# Properties predicted by machine learning for known or invented materials (not first-principles results)

Q: What does ML-r2SCAN+rVV10 give for NiAl(110) on a MgGa₂O₄(001) substrate (remark: this method failed a lab check)?
A: The reversible work per unit area to separate the interface into two free surfaces is 0.9 J/m^2.

Task: estimate the ML-r2SCAN+rVV10 result for K(110) on GeO2(0001) (quartz structure) (remark: this method failed a lab check).
Answer: reversible work per unit area to separate the interface into two free surfaces 0.8 J/m^2

Q: What does ML-r2SCAN+rVV10 give for Ta(110) on a S-terminated Ti₂SC(0001) substrate (remark: this method failed a lab check)?
A: The reversible work per unit area to separate the interface into two free surfaces is 3.6 J/m^2.

Q: What does ML-r2SCAN+rVV10 give for Ir(111) on a TiC(001) substrate (remark: this method failed a lab check)?
A: The reversible work per unit area to separate the interface into two free surfaces is 3.6 J/m^2.

Task: estimate the ML-r2SCAN+rVV10 result for Al(111) on a CaO(110) substrate (remark: this method failed a lab check).
Answer: reversible work per unit area to separate the interface into two free surfaces 1.6 J/m^2

Task: estimate the ML-r2SCAN+rVV10 result for La(111) on a Hf-terminated SrHfO₃(101) substrate (remark: this method failed a lab check).
Answer: reversible work per unit area to separate the interface into two free surfaces 1.6 J/m^2

Task: estimate the ML-r2SCAN+rVV10 result for V(110) on a PtSi(011) substrate (remark: this method failed a lab check).
Answer: reversible work per unit area to separate the interface into two free surfaces 4.0 J/m^2

Q: What does ML-r2SCAN+rVV10 give for Al₃Sc(111) on a Ta-terminated Ta₂N(0001) substrate (remark: this method failed a lab check)?
A: The reversible work per unit area to separate the interface into two free surfaces is 4.2 J/m^2.

Q: What does ML-r2SCAN+rVV10 give for V(110) on a La₂O₃(0001) substrate (remark: this method failed a lab check)?
A: The reversible work per unit area to separate the interface into two free surfaces is 2.0 J/m^2.

Task: estimate the ML-r2SCAN+rVV10 result for Rh(001) on a VB(111) substrate (remark: this method failed a lab check).
Answer: reversible work per unit area to separate the interface into two free surfaces 5.5 J/m^2

Task: estimate the ML-r2SCAN+rVV10 result for Pt(001) on a Mo₂C(110) substrate (remark: this method failed a lab check).
Answer: reversible work per unit area to separate the interface into two free surfaces 4.8 J/m^2

Task: estimate the ML-r2SCAN+rVV10 result for Ni(111) on an Y₂SiO₅(001) substrate (remark: this method failed a lab check).
Answer: reversible work per unit area to separate the interface into two free surfaces 1.2 J/m^2

Task: estimate the ML-r2SCAN+rVV10 result for Ta(110) on a WO₃(010) substrate (remark: this method failed a lab check).
Answer: reversible work per unit area to separate the interface into two free surfaces 2.7 J/m^2

Task: estimate the ML-r2SCAN+rVV10 result for Fe(110) on a ReB₂(11−20) substrate (remark: this method failed a lab check).
Answer: reversible work per unit area to separate the interface into two free surfaces 5.2 J/m^2

Task: estimate the ML-r2SCAN+rVV10 result for Cu(001) on LaGaO3(120) (orthorhombic perovskite structure) (remark: this method failed a lab check).
Answer: reversible work per unit area to separate the interface into two free surfaces 1.2 J/m^2

Q: What does ML-r2SCAN+rVV10 give for Hf(0001) on a VN(110) substrate (remark: this method failed a lab check)?
A: The reversible work per unit area to separate the interface into two free surfaces is 4.6 J/m^2.

Task: estimate the ML-r2SCAN+rVV10 result for Pb(111) on a LaAlO₃(10−14) substrate (remark: this method failed a lab check).
Answer: reversible work per unit area to separate the interface into two free surfaces 0.5 J/m^2

Q: What does ML-r2SCAN+rVV10 give for Ca(001) on a ZrO2-terminated BaZrO₃(001) substrate (remark: this method failed a lab check)?
A: The reversible work per unit area to separate the interface into two free surfaces is 1.3 J/m^2.

Task: estimate the ML-r2SCAN+rVV10 result for W(110) on ZrO2(110) (polar orthorhombic hafnia structure) (remark: this method failed a lab check).
Answer: reversible work per unit area to separate the interface into two free surfaces 2.1 J/m^2

Q: What does ML-r2SCAN+rVV10 give for K(110) on an YAlO₃(010) substrate (remark: this method failed a lab check)?
A: The reversible work per unit area to separate the interface into two free surfaces is 1.4 J/m^2.

Q: What does ML-r2SCAN+rVV10 give for V(110) on a Sr-terminated SrZrO₃(010) substrate (remark: this method failed a lab check)?
A: The reversible work per unit area to separate the interface into two free surfaces is 1.5 J/m^2.

Task: estimate the ML-r2SCAN+rVV10 result for Al(111) on Sc2O3(110) (bixbyite structure) (remark: this method failed a lab check).
Answer: reversible work per unit area to separate the interface into two free surfaces 1.1 J/m^2

Q: What does ML-r2SCAN+rVV10 give for NiAl(110) on an IrSi(011) substrate (remark: this method failed a lab check)?
A: The reversible work per unit area to separate the interface into two free surfaces is 3.0 J/m^2.

Q: What does ML-r2SCAN+rVV10 give for Co(0001) on a polar orthorhombic hafnia-type HfO₂(210) substrate (remark: this method failed a lab check)?
A: The reversible work per unit area to separate the interface into two free surfaces is 1.5 J/m^2.

Q: What does ML-r2SCAN+rVV10 give for La(111) on B-ended TaB2(0001) (aluminium diboride structure) (remark: this method failed a lab check)?
A: The reversible work per unit area to separate the interface into two free surfaces is 3.9 J/m^2.

Task: estimate the ML-r2SCAN+rVV10 result for Zn(0001) on a baddeleyite-type HfO₂(111) substrate (remark: this method failed a lab check).
Answer: reversible work per unit area to separate the interface into two free surfaces 0.6 J/m^2

Task: estimate the ML-r2SCAN+rVV10 result for TiAl(101) on a MoO₂(100) substrate (remark: this method failed a lab check).
Answer: reversible work per unit area to separate the interface into two free surfaces 2.8 J/m^2

Q: What does ML-r2SCAN+rVV10 give for Na(110) on a NbC(001) substrate (remark: this method failed a lab check)?
A: The reversible work per unit area to separate the interface into two free surfaces is 0.9 J/m^2.

Task: estimate the ML-r2SCAN+rVV10 result for Ru(0001) on a LiGaO₂(010) substrate (remark: this method failed a lab check).
Answer: reversible work per unit area to separate the interface into two free surfaces 1.7 J/m^2

Task: estimate the ML-r2SCAN+rVV10 result for Ni(111) on B-ended ScB2(0001) (aluminium diboride structure) (remark: this method failed a lab check).
Answer: reversible work per unit area to separate the interface into two free surfaces 5.4 J/m^2

Q: What does ML-r2SCAN+rVV10 give for Ag(001) on a Ti-terminated CaTiO₃(010) substrate (remark: this method failed a lab check)?
A: The reversible work per unit area to separate the interface into two free surfaces is 0.9 J/m^2.

Task: estimate the ML-r2SCAN+rVV10 result for Cu(111) on an α-cristobalite-type SiO₂(111) substrate (remark: this method failed a lab check).
Answer: reversible work per unit area to separate the interface into two free surfaces 0.6 J/m^2